# ML estimates for known or invented materials

ML-r2SCAN+rVV10 with HSE06 band edges gives Pnnm FeSe2(101) on P-4m2 InGaP2(100) [zincblende (110)] a valence offset (film less substrate) of 0.1 eV. ML-r2SCAN+rVV10 predicts that the (10-14) surface of SrAg2SiS4 (P3121) has an ionization potential of 5.3 eV. ML-r2SCAN predicts that a neutral N-site vacancy (V_N) in ThTcMo3N6 (Pmmn, no. 59) (under nitrogen-rich conditions) has a formation energy of 1.9 eV. ML-r2SCAN predicts that Hf15B15P10Rh2Au3 (P-62m, no. 189) has a resistivity at 300 K of 51 μΩ cm. ML-DD-r2SCANH with spin-orbit coupling predicts that Mg3Zn19Te2Se4S16 (P21, no. 4) has a predicted band gap of 3.4 eV. ML-r2SCAN+rVV10 with HSE06 band edges gives the ML PbI2/Re(0001) interface (remark: this method failed a lab check) an electron barrier of -0.1 eV. an ML model of a dielectric-dependent hybrid + spin-orbit coupling predicts that the junction between β-Ga0.75Al1.25O3 and β-In0.5Al0.5GaO3 on β-Lu2O3(010) (remark: this method failed a lab check) has an electron barrier from the first layer into the second of -1.2 eV. ML-r2SCAN+rVV10 predicts that a film of Pt(111) on ruthenium diboride-structured OsB2(110) (remark: this method failed a lab check) has a work of separation of 4.1 J/m². ML-r2SCAN predicts that Mg3HfSn2N6 (C2/m) has a shear modulus of 129 GPa. ML-RPBE gives the (310) Au2Ti6N5 surface (Cmc21, no. 36) an adsorption energy of O by RPBE of -1.7 eV. ML-HSE06 + spin-orbit coupling predicts that the junction between InSb0.75As0.25 and Al0.5In0.5As on InP(001) (remark: this method failed a lab check) has a hole barrier from the first layer into the second of 1.2 eV. ML-r2SCAN+rVV10 predicts that Pt(111) on B-ended ScB2(0001) (aluminium diboride structure) (remark: this method failed a lab check) has a work of separation of 4.8 J/m². ML-r2SCAN+rVV10 predicts that amorphous Te51As28In21 oxide (remark: a learned potential made the glass) has a formation energy of -1.4 eV/atom. ML-r2SCAN+rVV10 gives NH4Ga(NH3)F4 (C2/m, no. 12) a formation energy of -1.4 eV per atom. ML-r2SCAN+rVV10 with HSE06 band edges gives a film of Cu(111) on rock salt-structured MgO(110) an electron barrier of 3.1 eV. ML-r2SCAN gives the (001) Co3Ga2S2Cl4 surface (C2/m, no. 12) an ionization potential of 5.5 eV.